Surrogate-model predictions

Pt_i diffusion in zincblende ZnSe (space group F-43m) (neutral charge state) was studied in surrogate HSE06, where its migration barrier equals 0.67 eV.